Surrogate-model predictions

{"formula": "wurtzite AlN", "sg": "P63mc", "case": "Ca_Al-Sr_Al complex", "xc": "estimated HSE06", "binding energy (positive if they attract) (Ca_Al(+1) + Sr_Al(+1) → Ca_Al–Sr_Al(+2)) [eV]": 0.32}
{"formula": "bixbyite In2O3", "case": "Cl at an interstitial site as a nearest neighbour of Fe on the In sublattice", "xc": "ML-HSE06", "binding energy with the Fermi level at mid-gap [eV]": 0.31}
{"formula": "monoclinic ZrO2", "sg": "P21/c", "case": "Te substituting for O and substitutional Ta on the Zr site on neighbouring sites", "xc": "ML-HSE06", "binding energy (positive if they attract) (Ta_Zr(0) + Te_O(-1) → Ta_Zr–Te_O(-1)) [eV]": 0.73}
{"formula": "3C-SiC", "case": "Al at a site normally held by C directly beside Te at a site normally held by C", "xc": "ML-predicted HSE06", "binding energy in the neutral charge state [eV]": 1.78}
{"formula": "InGaZnO4", "sg": "P2/m", "case": "germanium atom occupying an indium site paired with a hafnium atom occupying an indium site, an ordered alloy", "xc": "surrogate HSE06", "reaction energy gain for Ge_In(+1) + Hf_In(+1) → Ge_In–Hf_In(+2) [eV]": -0.2}
{"formula": "zinc-blende ZnSe", "case": "S on Se's site next to a vacancy of Se", "xc": "surrogate HSE06", "pair binding energy at total charge 0 [eV]": 0.15}
{"formula": "zinc-blende GaAs", "case": "one Lu atom in place of a host Ga atom next to a single Ge atom replacing Ga", "xc": "estimated HSE06", "binding energy with the Fermi level at the valence band's top [eV]": 0.02}
{"formula": "Hf0.5Zr0.5O2 in hafnia's polar orthorhombic form, with Hf and Zr in alternate (001) planes", "case": "single Ag atom replacing Hf and the Li_Zr substitutional defect side by side", "xc": "ML-estimated HSE06", "binding energy (positive if they attract) (between neutral defects) [eV]": 1.29}
{"formula": "B1 MgO", "case": "1NN complex of one K atom in place of a host Mg atom with the Ti-on-Mg substitution", "xc": "estimated HSE06", "reaction energy gain for K_Mg(-1) + Ti_Mg(0) → K_Mg–Ti_Mg(-1) [eV]": 0.1}
{"formula": "monoclinic HfO2", "sg": "P21/c", "case": "nearest-neighbor pair of tungsten at a hafnium site and carbon at an oxygen site", "xc": "estimated HSE06", "pair binding energy at total charge +6 [eV]": -0.85}
{"formula": "diamond cubic Si", "case": "substitutional In atom adjacent to an interstitial vanadium atom", "xc": "surrogate hybrid DFT (HSE06)", "binding energy (positive if they attract) (Fermi level at the conduction band's bottom) [eV]": 0.53}
{"formula": "quartz (SiO2)", "sg": "P3221", "case": "F_O-Be_i pair", "xc": "ML-predicted HSE06", "association energy for F_O(+1) + Be_i(+2) → F_O–Be_i(+3) [eV]": -1.64}
{"formula": "β-Si3N4", "case": "1NN complex of one Sn atom in place of a host Si atom with one Al atom in place of a host Si atom", "xc": "ML-predicted HSE06", "binding energy (positive if they attract) (Fermi level at the valence band's top) [eV]": 0}
{"formula": "alpha-Al2O3", "sg": "R-3c", "case": "nearest-neighbor pair of a Zr atom occupying an Al site and Ag in place of one Al atom", "xc": "surrogate HSE06", "stabilization energy of the pair in Ag_Al(0) + Zr_Al(+1) → Ag_Al–Zr_Al(+1) [eV]": 0.48}
{"formula": "beta-Ga2O3", "sg": "C2/m", "case": "B on Ga's site next to S on O's site", "xc": "estimated HSE06", "binding energy evaluated at the host's own trapped hole's level [eV]": 1.23}
{"formula": "wurtzite GaN", "sg": "P63mc", "case": "Y_Ga substitutional defect in the first coordination shell of the C_Ga substitutional defect", "xc": "estimated HSE06", "complex binding energy, C_Ga(+1) + Y_Ga(0) → C_Ga–Y_Ga(+1) [eV]": 0.6}
{"formula": "alpha-Ge", "case": "nearest-neighbour configuration of the Ge monovacancy and an extra Cl atom between lattice sites", "xc": "estimated HSE06", "binding energy for v_Ge(-2) + Cl_i(+1) → v_Ge–Cl_i(-1) [eV]": 2.2}
{"formula": "wurtzite ZnO", "case": "nearest-neighbor pair of a Li_i interstitial and Ca substituting for Zn", "xc": "ML-estimated HSE06", "binding energy of the +1 complex [eV]": 0.06}
{"formula": "wurtzite BeO", "sg": "P63mc", "case": "substitutional F on the O site with Mg on the Be sublattice as its nearest neighbour", "xc": "surrogate HSE06", "binding energy of the neutral pair [eV]": 0.93}
{"formula": "HfSiO4", "sg": "I41/amd", "case": "Br in place of one O atom next to the Hf vacancy", "xc": "surrogate HSE06", "binding energy (positive if they attract) (between neutral defects) [eV]": 8.06}
{"formula": "hexagonal La2O3", "case": "Ge_La-Sc_La complex", "xc": "ML-estimated HSE06", "association energy for Ge_La(-3) + Sc_La(0) → Ge_La–Sc_La(-3) [eV]": 0.24}
{"formula": "α-SnO", "sg": "P4/nmm", "case": "single P atom replacing O and F at an interstitial site side by side", "xc": "surrogate HSE06", "binding energy for P_O(-1) + F_i(+1) → P_O–F_i(0) [eV]": 0.91}
{"formula": "BN", "sg": "F-43m", "case": "C_N-Na_B complex", "xc": "ML-HSE06", "binding energy for all-neutral constituents [eV]": 1.86}
{"formula": "tetragonal GeO2", "case": "Sb at a site normally held by Ge as a nearest neighbour of the B_Ge substitutional defect", "xc": "surrogate HSE06", "Fermi-level-dependent binding energy at the conduction band's bottom [eV]": 0.63}